Machine-learning estimates for materials that may not exist (not first-principles results):

ScNbO4(010) [P2/c] on MoSe2(0001) [P63/mmc]; ML-r²SCAN+rVV10 (remark: this method failed a lab check); work of separation W_sep 0.39 J/m²
P6/mmm YSi2(11-20) on I4/mmm Ca4Bi2O(001); ML-r²SCAN+rVV10 (remark: this method failed a lab check); work of separation W_sep 0.76 J/m²
CaGa4O7(100) [C2/c] on CdS(10-10) [P63mc]; ML-r²SCAN+rVV10 (remark: this method failed a lab check); work of separation W_sep 1.16 J/m²
LaS(100) [Fm-3m] on SrSe(100) [Fm-3m]; ML-r²SCAN+rVV10 (remark: this method failed a lab check); work of separation W_sep 0.63 J/m²
HfSe2(0001) [P-3m1] on CdTe(100) [F-43m]; ML-r²SCAN+rVV10 (remark: this method failed a lab check); work of separation W_sep 0.22 J/m²
YGa2(11-20) [P6/mmm] on TiO2(100) [P42/mnm], lattice match 2; ML-r²SCAN+rVV10 (remark: this method failed a lab check); work of separation W_sep 1.38 J/m²
Ni3P(110) [I-4] on MgAl2Se4(0001) [R-3m]; ML-r²SCAN+rVV10 (remark: this method failed a lab check); work of separation W_sep 0.45 J/m²
P-4m2 AlGaAs2(001) [zincblende (100)] on Pm-3m PbTiO3(100); ML-r²SCAN+rVV10 (remark: this method failed a lab check); work of separation W_sep 1.22 J/m²